# Surrogate-model predictions for real and hypothetical materials

crystal  functional  remark  electron Schottky barrier [eV]
film of Pd$_5$B$_2$ on AlAs(110)  ML-r²SCAN with HSE06 band edges  this method failed a lab check  0.93
Zr2Pd on 6H-SiC(0001)  ML-r²SCAN with HSE06 band edges  this method failed a lab check  0.87